Estimated by a model fitted to DFT

P4/mmm MnPt(101) on P42/mnm SnO2(100) by estimated r2SCAN+rVV10 (remark: this method failed a lab check: work of separation) → interface separation energy 1.8 J m-2
Pm-3m NdB6(111) deposited on P-3m1 SnSe2(0001) by estimated r2SCAN+rVV10 (remark: this method failed a lab check: work of separation) → interface separation energy 0.6 J m-2
Fm-3m MgO(100) deposited on P4_2/mmc PtS(112) by estimated r2SCAN+rVV10 → interface separation energy 0.7 J m-2
Pm-3m LaCd(100) deposited on C2/m Ni3Sn4(001) by estimated r2SCAN+rVV10 → interface separation energy 2.4 J m-2
Fd-3m C(111) deposited on Fd-3m ZnRh2O4(110) by estimated r2SCAN+rVV10 → interface separation energy 1.3 J m-2
P63/mmc Ti3Al(10-10) on C2/m Ga2O3(100) by estimated r2SCAN+rVV10 (remark: this method failed a lab check: work of separation) → interface separation energy 2.2 J m-2
Fm-3m ErAs(100) on Pnma Ru4Si3(001) by estimated r2SCAN+rVV10 → interface separation energy 2.3 J m-2
Pm-3m Fe4N(100) deposited on Fm-3m YH2(111) by estimated r2SCAN+rVV10 → interface separation energy 2.3 J m-2
Ama2 Sr2GeSe4(100) deposited on F-43m LiAlGe(110) by estimated r2SCAN+rVV10 → interface separation energy 0.7 J m-2
Pm-3m ZrIr3(100) deposited on R-3c LaCuO3(01-12) by estimated r2SCAN+rVV10 → interface separation energy 6.1 J m-2
CoAl(110)/Y-terminated aluminium diboride-structured YB2(0001) stack by estimated r2SCAN+rVV10 (remark: this method has passed no lab check, and failed one on pairs that react) → work of interfacial separation per unit area 3.1 J m-2
P6_3/mmc MnSb(10-10) deposited on Fd-3m ZnAl2O4(110) by estimated r2SCAN+rVV10 (remark: this method failed a lab check: work of separation) → interface separation energy 1.2 J m-2